According to ML-hybrid DFT (HSE06), the (001) surface of Cs4BiFeO6 [Amm2] (from the bulk band edges) has an ionization potential of 3.62 eV. At the ML-DFT (r2SCAN) level, SbBO$_4$(101) surface [I4$_1$/amd] (from the bulk band edges) shows an ionization potential of 7.66 eV. According to ML-DFT (r2SCAN), the (111) surface of Ca2VN3 [Cmce] (from the bulk band edges) has an ionization potential of 3.37 eV. At the ML-DFT (r2SCAN) level, CaOs$_2$O$_5$(010) surface [P$\bar{1}$] (from the bulk band edges) shows an ionization potential of 4.66 eV. At the ML-r2SCAN+rVV10 level, Pt$_2$HfS$_6$(001) surface [C2/m] (from the bulk band edges) shows an ionization potential of 6.19 eV. According to ML-r2SCAN+U, NiTlGaF$_6$(0001) surface [P312] (from the bulk band edges) has an ionization potential of 6.53 eV. At the ML-hybrid DFT (HSE06) level, MnSi$_2$O$_6$(110) surface [C2/c] (from the bulk band edges) shows an ionization potential of 8.40 eV. According to ML-hybrid DFT (HSE06), Sc$_2$CI$_2$(01$\bar{1}$2) surface [P$\bar{3}$m1] (from the bulk band edges) has an ionization potential of 4.92 eV. At the ML-r2SCAN+U level, a natrochalcite-type NaCo2Mo2O10H3(010) slab (from the bulk band edges) shows an ionization potential of 6.30 eV. According to ML-hybrid DFT (HSE06), DySCl(001) surface [Pmmn] (from the bulk band edges) (remark: 4f levels left out) has an ionization potential of 7.62 eV. At the ML-hybrid DFT (HSE06) level, Na$_2$Si$_2$O$_5$·10H$_2$O(60$\bar{1}$) surface [C2] (from the bulk band edges) shows an ionization potential of 7.33 eV. According to ML-hybrid DFT (HSE06), SrZr$_5$O$_{11}$(112) surface [Cmcm] (from the bulk band edges) has an ionization potential of 7.37 eV. At the ML-DFT (r2SCAN) level, ordered Rb$_{0.875}$Na$_{0.125}$Ge(110) surface [Pa$\bar{3}$] (from the bulk band edges) shows an ionization potential of 2.63 eV. At the ML-DFT (r2SCAN) level, the (01-12) surface of NaHF2 [R-3m] (from the bulk band edges) shows an ionization potential of 8.95 eV. According to ML-hybrid DFT (HSE06), the (211) surface of CsLiAlF5 [Imma] (from the bulk band edges) has an ionization potential of 9.93 eV. According to ML-r2SCAN+rVV10, the (110) surface of Cs2ThCl6 [Fm-3m] (from the bulk band edges) has an ionization potential of 7.96 eV.